Estimates, from a fitted model

For each compound: ML-estimated melting point T_m [K]; ML-estimated linear thermal expansion coefficient [10⁻⁶/K]; ML-estimated Debye temperature [kelvins]
Cr3Ni: 1655, 10.4, 522
TeF2: 588, 23.4, 200
Cs3Yb2PrI12: 929, 29.2, 101
K2SeI6 (P21/c, no. 14): 646, 41.6, 113
gadolinium oxide hydroxide: 1636, 11.8, 371
Ge4Ru: 1115, 12.2, 383
Hf3SiO8 (I-42m, no. 121): 2221, 5.9, 461
KCaBr3: 916, 32.5, 176
Rh3Sb2Se2: 1290, 11.9, 252
CrRh4Te4: 1234, 11.9, 221
CdCo: 1155, 15.9, 273
CdPt2F10: 710, 19.4, 213
ZnGeTe3As4: 849, 12.6, 222
chlorine(V) fluoride: 163, 44.0, 184
La57Pt13: 1247, 11.1, 153
EuClBr: 1071, 22.8, 195
Cs2ReI6: 875, 35.5, 96.5
Gd0.85Cu0.15S1.007O0.015: 1912, 12.4, 274
Eu0.9Ba0.1CdGeSe4: 1166, 12.2, 190
Yb2CO4: 1948, 9.1, 372
Rb3LaF6 (Fm-3m, no. 225): 1229, 24.4, 220
TiGe: 1821, 11.1, 473
SiSbZn: 801, 10.9, 270
Ca0.38Ba0.62F2: 1510, 20.3, 337